Estimated by a model fitted to DFT

{"compound": "monoclinic HfO2", "system": "Ba on Hf's site next to a vacancy of Hf", "method": "ML-estimated HSE06", "remark": "shallow levels aren't counted", "-2/-4 ionization level above the VBM [eV]": 2.4}
{"compound": "corundum (Al2O3)", "system": "As on Al's site next to interstitial Cu", "method": "ML-estimated HSE06", "remark": "shallow levels aren't counted", "E(+2/+1) − E_VBM [eV]": 3.24}
{"compound": "h-BN", "system": "single Li interstitial paired with the Mg-on-B substitution at nearest-neighbour distance", "method": "ML-predicted HSE06", "remark": "shallow levels aren't counted", "location of ε(+1/0) above the valence band edge [eV]": 0.96}
{"compound": "wurtzite AlN", "system": "substitutional Ag on the Al sublattice next to the N vacancy", "method": "ML-estimated HSE06", "remark": "shallow levels aren't counted", "0/-1 thermodynamic level (from VBM) [eV]": 2.19}
{"compound": "alpha-quartz SiO2", "space_group": "P3221", "system": "1NN complex of Nb occupying one Si site with a single Na interstitial", "method": "ML-predicted HSE06", "remark": "shallow levels aren't counted", "+2/+1 thermodynamic level (from VBM) [eV]": 3.43}
{"compound": "monoclinic ZrO2", "system": "complex of Re replacing a Zr atom and an extra, interstitial Cu atom", "method": "ML-HSE06", "remark": "shallow levels aren't counted", "transition level above valence band (-1/-2) [eV]": 4.84}
{"compound": "tetragonal SrTiO3", "system": "nearest-neighbor pair of a N_i interstitial and a Sb_Ti substitution", "method": "surrogate HSE06", "remark": "shallow levels aren't counted", "position of the +1/0 level above the VBM [eV]": 2.1}
{"compound": "ZrSiO4", "space_group": "I41/amd", "system": "K at an interstitial site and H at an interstitial site on neighbouring sites", "method": "ML-predicted HSE06", "remark": "shallow levels aren't counted", "+2/0 charge-state transition energy above the VBM [eV]": 4.21}
{"compound": "zinc-blende InP", "system": "Ag_In-B_In pair", "method": "ML-predicted HSE06", "remark": "shallow levels aren't counted", "transition level above valence band (-1/-2) [eV]": 0.62}
{"compound": "beta-Ga2O3", "system": "Ag_Ga-La_Ga complex", "method": "surrogate HSE06", "remark": "shallow levels aren't counted", "0/-1 thermodynamic level (from VBM) [eV]": 1.6}
{"compound": "bixbyite Y2O3", "system": "1NN complex of an interstitial O atom with As on the O sublattice", "method": "ML-estimated HSE06", "remark": "shallow levels aren't counted", "E(+1/-1) − E_VBM [eV]": 3.07}
{"compound": "zinc-blende GaAs", "system": "Ga-on-As substitution directly beside Na occupying one Ga site", "method": "ML-estimated HSE06", "remark": "shallow levels aren't counted", "energy of the -1/-2 transition above the valence band top [eV]": 0.82}
{"compound": "Si-I", "system": "extra Na atom between lattice sites directly beside one Sb atom in place of a host Si atom", "method": "ML-estimated HSE06", "remark": "shallow levels aren't counted", "thermodynamic charge transition level (+2/0) from the valence band [eV]": 0.98}
{"compound": "4H-SiC", "system": "N_i interstitial beside substitutional Cl on the C sublattice", "method": "ML-estimated HSE06", "remark": "shallow levels aren't counted", "ε(+1/0) referenced to the valence band edge [eV]": 2.46}
{"compound": "sinoite (Si2N2O)", "system": "nearest-neighbor pair of a Ta_Si substitution and selenium in place of one nitrogen atom", "method": "ML-predicted HSE06", "remark": "shallow levels aren't counted", "ε(+2/+1) − E_V [eV]": 3.07}
{"compound": "wurtzite ZnO", "space_group": "P63mc", "system": "complex of a Ge atom occupying a Zn site and Zn on the O site", "method": "surrogate HSE06", "remark": "shallow levels aren't counted", "thermodynamic charge transition level (+4/+2) from the valence band [eV]": 0.83}
{"compound": "cubic CaF2", "system": "extra, interstitial N atom beside substitutional Si on the Ca sublattice", "method": "ML-predicted HSE06", "remark": "shallow levels aren't counted", "transition level above valence band (+3/+1) [eV]": 2.79}